A fitted model's guesses for known or invented materials (not simulated directly)

AgBa$_{16}$In$_{23}$Pd$_4$ in Fd$\bar{3}$m by ML-r2SCAN -> colour CIELAB (L*) 79.5
Cd$_8$Cu$_{18}$Pb$_4$Pd$_{39}$ in Im$\bar{3}$m by ML-r2SCAN -> colour CIELAB (L*) 82.0
Al$_5$NiPtSr in Imm2 by ML-r2SCAN -> colour CIELAB (L*) 77.9
Bi$_2$Cd$_7$LiPt$_9$Zr in P3 by ML-r2SCAN -> colour CIELAB (L*) 80.3
Ir$_5$LaSb$_2$ in Immm by ML-r2SCAN -> colour CIELAB (L*) 79.5
InNi$_2$Pd$_{15}$Sb$_3$ in P4/mmm by ML-r2SCAN -> colour CIELAB (L*) 83.7
Ag$_6$BIn$_2$Si in R$\bar{3}$m by ML-r2SCAN -> colour CIELAB (L*) 84.9
Ni$_2$Zr$_3$ in I4/mmm by ML-r2SCAN -> colour CIELAB (L*) 79.2
Al$_3$MgY$_6$ in Pmmn by ML-r2SCAN -> colour CIELAB (L*) 77.8
CuIr$_{20}$V$_5$ in Pmma by ML-r2SCAN -> colour CIELAB (L*) 86.3
InLa$_2$Sn in P2$_1$/m by ML-r2SCAN -> colour CIELAB (L*) 73.9
As$_3$CaCoZr$_2$ in Pbam by ML-r2SCAN -> colour CIELAB (L*) 71.0